Properties predicted by machine learning

Q: What does ML-r2SCAN meta-GGA give for Mn7 Pd3 Rh21 Zn1 (P63/mmc) (remark: probably metallic, and in good metals electrons carry most of the heat)?
A: The minimum lattice thermal conductivity is 1.1 W m-1 K-1.

Q: What does ML-r2SCAN meta-GGA give for Pd5NiAu2 (I4/mmm) (remark: probably metallic, and in good metals electrons carry most of the heat)?
A: The minimum lattice thermal conductivity is 0.73 W m-1 K-1.

Q: What does ML-r2SCAN meta-GGA give for Pt1 Sc7 (I4/mmm) (remark: probably metallic, and in good metals electrons carry most of the heat)?
A: The minimum lattice thermal conductivity is 0.70 W m-1 K-1.

Task: estimate the ML-r2SCAN meta-GGA result for Ni1 Pt5 Si1 (P4/mmm) (remark: probably metallic, and in good metals electrons carry most of the heat).
Answer: minimum lattice thermal conductivity 0.82 W m-1 K-1

Q: What does ML-r2SCAN meta-GGA give for Al8 La3 Sr1 (R3m) (remark: probably metallic, and in good metals electrons carry most of the heat)?
A: The minimum lattice thermal conductivity is 0.81 W m-1 K-1.

Task: estimate the ML-r2SCAN meta-GGA result for Pd2CuMn (I4/mmm) (remark: probably metallic, and in good metals electrons carry most of the heat).
Answer: minimum lattice thermal conductivity 0.9 W m-1 K-1

Task: estimate the ML-r2SCAN+rVV10 result for Ta8Fe2RhSe22 (P-43m) (remark: probably metallic, and in good metals electrons carry most of the heat).
Answer: minimum lattice thermal conductivity 0.44 W m-1 K-1

Q: What does ML-r2SCAN meta-GGA give for As2 Ba1 O8 Ru1 (C2/m)?
A: The minimum lattice thermal conductivity is 0.9 W m-1 K-1.

Task: estimate the ML-r2SCAN meta-GGA result for C1 Hf4 In1 N2 (P-6m2) (remark: probably metallic, and in good metals electrons carry most of the heat).
Answer: minimum lattice thermal conductivity 1.1 W m-1 K-1

Q: What does ML-r2SCAN meta-GGA give for Au2 In1 Zn1 (P4/mmm) (remark: probably metallic, and in good metals electrons carry most of the heat)?
A: The minimum lattice thermal conductivity is 0.41 W m-1 K-1.

Q: What does ML-r2SCAN meta-GGA give for Ta3 Zn1 (Imm2) (remark: probably metallic, and in good metals electrons carry most of the heat)?
A: The minimum lattice thermal conductivity is 0.72 W m-1 K-1.

Q: What does ML-r2SCAN meta-GGA give for Hf2 O1 Si1 (P63/mmc) (remark: probably metallic, and in good metals electrons carry most of the heat)?
A: The minimum lattice thermal conductivity is 1.0 W m-1 K-1.

Task: estimate the ML-r2SCAN meta-GGA result for Ca1 Ir1 (Pnma) (remark: probably metallic, and in good metals electrons carry most of the heat).
Answer: minimum lattice thermal conductivity 0.54 W m-1 K-1

Task: estimate the ML-r2SCAN meta-GGA result for Ag2 Mg1 Ni2 Y7 (F-43m) (remark: probably metallic, and in good metals electrons carry most of the heat).
Answer: minimum lattice thermal conductivity 0.52 W m-1 K-1

Task: estimate the ML-r2SCAN meta-GGA result for MgNiCoGa (F-43m) (remark: probably metallic, and in good metals electrons carry most of the heat).
Answer: minimum lattice thermal conductivity 1.2 W m-1 K-1

Task: estimate the ML-r2SCAN meta-GGA result for Al3 Ga2 N4 Sr3 V2 (R-3m) (remark: probably metallic, and in good metals electrons carry most of the heat).
Answer: minimum lattice thermal conductivity 1.1 W m-1 K-1

Task: estimate the ML-r2SCAN meta-GGA result for Bi2 Mg1 S4 (C2/m).
Answer: minimum lattice thermal conductivity 0.45 W m-1 K-1

Q: What does ML-r2SCAN meta-GGA give for Bi1 Ga1 O3 (R-3c)?
A: The minimum lattice thermal conductivity is 1.2 W m-1 K-1.

Task: estimate the ML-r2SCAN+rVV10 result for ordered BeHf0.5Zr0.5Te (Amm2) (remark: probably metallic, and in good metals electrons carry most of the heat).
Answer: minimum lattice thermal conductivity 0.61 W m-1 K-1

Q: What does ML-r2SCAN meta-GGA give for Hf2 Ta11 Te8 (Pnnm) (remark: probably metallic, and in good metals electrons carry most of the heat)?
A: The minimum lattice thermal conductivity is 0.44 W m-1 K-1.

Task: estimate the ML-r2SCAN meta-GGA result for P1 Se1 Y2 (P63/mmc) (remark: probably metallic, and in good metals electrons carry most of the heat).
Answer: minimum lattice thermal conductivity 0.8 W m-1 K-1

Task: estimate the ML-r2SCAN+U result for LaNi3O6 (C2/m).
Answer: minimum lattice thermal conductivity 1.4 W m-1 K-1

Q: What does ML-r2SCAN+rVV10 give for Al1 Rb3 Te2 (P-31m)?
A: The minimum lattice thermal conductivity is 0.22 W m-1 K-1.

Q: What does ML-r2SCAN meta-GGA give for Ge2 Mn3 Rh1 V3 (P-62m) (remark: probably metallic, and in good metals electrons carry most of the heat)?
A: The minimum lattice thermal conductivity is 1.1 W m-1 K-1.